Machine-learning estimates, not calculations

Formula  Functional  W_sep [J m-2]
Mo(110) with a bcc W(100) overlayer  ML-predicted r2SCAN+rVV10  6